Formula; Symmetry; Case; Functional; γ_surf [J m-2]
Cu2CaSnSe4(101) surface; I-42m; -; ML-DFT (r2SCAN); 0.4
Sr2In3O8(122) surface; P-1; -; ML-DFT (r2SCAN); 0.7
Tl3Bi2SbSe6(11-1) surface; C2/m; -; ML-r2SCAN+rVV10; 0.4
Pd2Mn3Pt9As7(20-21) surface; P-6; -; ML-DFT (r2SCAN); 0.9
mercury thiogallate(11-1) surface; P21/c; -; ML-DFT (r2SCAN); 0.4
Mn3Ni24Ge5(100) surface; P4/mmm; -; ML-DFT (r2SCAN); 2.2
Mn2PCl(110) surface; I-42d; -; ML-DFT (r2SCAN); 0.5
Sc2SnS5(111) surface; C2/m; -; ML-DFT (r2SCAN); 0.4
Ga8Bi7Sb(100) surface; F-43m; -; ML-RPBE; 0.3
magnesium zirconate(010) surface; C2/c; -; ML-r2SCAN+rVV10; 1.4
La2MgZrO6(010) surface; P21/c; -; ML-r2SCAN+U; 1.3
Y2Fe9Co9Si4Ge4; Imma; (103) surface; ML-DFT (PBEsol); 2.3
barium selenite(001) surface; P21/m; -; ML-r2SCAN+rVV10; 0.4
rock-salt terbium arsenide(111) surface; -; -; ML-DFT (r2SCAN); 1.9
lithium hexafluoromanganate(IV); P-3m1; (0001)-oriented surface; ML-r2SCAN+U; 0.3
AlPoI(001) surface; P21/c; -; ML-r2SCAN+rVV10; 0.1